| crystal | symmetry | functional | mh [m₀] |
|---|---|---|---|
| BaCO3·H2O | Ama2, no. 40 | ML-r²SCAN | 4.5 |
| Sr2Li10Ca3Si5O20 | Pmn21, no. 31 | ML-r²SCAN | 7.2 |